Estimates for ideal, clean interfaces

{"formula": "P63/mmc Ho (0001)/Pm-3m HfRu (100)", "xc": "ML-predicted r2SCAN+rVV10", "work of separation per unit area [J/m^2]": 4.2}
{"formula": "Pm-3m ScPt3(100) on R-3 CaSnO3(10-14)", "xc": "ML-predicted r2SCAN+rVV10", "remark": "this method failed a lab check: work of separation", "work of separation per unit area [J/m^2]": 2.2}
{"formula": "Pbcn W2C (101)/R-3m RbSmO2 (0001)", "xc": "ML-predicted r2SCAN+rVV10", "remark": "this method failed a lab check: work of separation", "work of separation per unit area [J/m^2]": 0.7}
{"formula": "Ccce AuSn4 (001)/R-3m CuInO2 (01-12)", "xc": "ML-predicted r2SCAN+rVV10", "remark": "this method failed a lab check: work of separation", "work of separation per unit area [J/m^2]": 0.8}